ML estimates for known or invented materials:

ML-DFT-r2SCAN run on interface between Pt7Cu and Si (001), with segregated O finished: interfacial energy γ = -3.4 J/m^2
ML-DFT-r2SCAN run on YGa2 on 3C-SiC(001) finished: interfacial energy γ = 1.8 J/m^2
ML-DFT-r2SCAN run on Ta2Co on AlGaN2(0001) finished: interfacial energy γ = 1.0 J/m^2
ML-DFT-r2SCAN run on interface between Yb3Si5 and O-terminated diamond (001) finished: interfacial energy γ = -3.6 J/m^2
ML-DFT-r2SCAN run on Mo3Ga on β-Ga2O3(001) finished: interfacial energy γ = 1.9 J/m^2
ML-DFT-r2SCAN run on V3Si on AlGaAs2(110) finished: interfacial energy γ = 1.1 J/m^2
ML-DFT-r2SCAN run on ScSb on AlP(001) finished: interfacial energy γ = 0.6 J/m^2
ML-DFT-r2SCAN run on interface between Ti2Cu3 and 6H-SiC (000-1) finished: interfacial energy γ = 1.1 J/m^2